Machine-learning estimates, not calculations

Q: What does ML-predicted r2SCAN+rVV10 give for a film of hexagonal La(0001) on rhombohedral InF3(0001) (remark: this method failed a lab check: work of separation)?
A: The interfacial work of separation is 4.07 J m⁻².

Q: What does ML-predicted r2SCAN+rVV10 give for a film of defect chalcopyrite ZnIn2Te4(001) on cubic BaZrO3(100)?
A: The interfacial work of separation is 0.88 J m⁻².

Task: estimate the ML-predicted r2SCAN+rVV10 result for a film of face-centered cubic Rh(100) on cubic Si(111) (remark: this method failed a lab check: work of separation).
Answer: interfacial work of separation 4.78 J m⁻²

Q: What does ML-predicted r2SCAN+rVV10 give for a film of hexagonal PtSb(10-11) on cubic CoAl(110)?
A: The interfacial work of separation is 2.7 J m⁻².

Task: estimate the ML-predicted r2SCAN+rVV10 result for a film of face-centered cubic Ac(110) on TiO2(112) (I4_1/amd) (remark: this method failed a lab check: work of separation).
Answer: interfacial work of separation 1.63 J m⁻²

Task: estimate the ML-predicted r2SCAN+rVV10 result for Fm-3m Ac(110) on Pmn21 TaIrTe4(001).
Answer: interfacial work of separation 1.23 J m⁻²

Task: estimate the ML-predicted r2SCAN+rVV10 result for a film of bct In(110) on tetragonal CdZnTe2(100) [zincblende (110)] (remark: this method failed a lab check: work of separation).
Answer: interfacial work of separation 0.47 J m⁻²

Task: estimate the ML-predicted r2SCAN+rVV10 result for a film of cubic RuAl(111) on orthorhombic Y4C5(010).
Answer: interfacial work of separation 4.45 J m⁻²

Task: estimate the ML-predicted r2SCAN+rVV10 result for Fe(110) deposited on C40-structured VSi2(11−21) (remark: this method has passed no lab check, and failed one on pairs that react).
Answer: interfacial work of separation 4.28 J m⁻²

Q: What does ML-predicted r2SCAN+rVV10 give for a film of hexagonal Hf5Ge3(10-10) on cubic ZnS(100) (remark: this method failed a lab check: work of separation)?
A: The interfacial work of separation is 2.39 J m⁻².

Q: What does ML-predicted r2SCAN+rVV10 give for a film of MAX-phase Zr2InN(0001) on tetragonal Pt3Ge(101)?
A: The interfacial work of separation is 5.09 J m⁻².

Task: estimate the ML-predicted r2SCAN+rVV10 result for a film of tetragonal Hf3Ge2(110) on cubic LiZn(110).
Answer: interfacial work of separation 2.63 J m⁻²